the crystalline OsRu–hafnium oxide interface, with 2 O/nm² at the interface was studied in ML-r²SCAN (remark: a learned potential made the glass; this method failed a lab check), where its effective work function equals 4.81 eV.